Estimated by a model fitted to DFT

Crystal; Functional; Remark; Work of separation [J/m2]
CsCl-type YbIn(110) grown on rhombohedral Al2O3(01-12); surrogate r²SCAN+rVV10; this method failed a lab check: work of separation; 1.2
pyrite-type CuS2(100) grown on rock-salt NaI(100); surrogate r²SCAN+rVV10; this method failed a lab check: work of separation; 0.22
Pnma SrCaSi(100) on P-3m1 SrMg2Bi2(10-11); surrogate r²SCAN+rVV10; -; 0.98
tetragonal WB(112) grown on rhombohedral NaRhO2(10-14); surrogate r²SCAN+rVV10; this method failed a lab check: work of separation; 2.39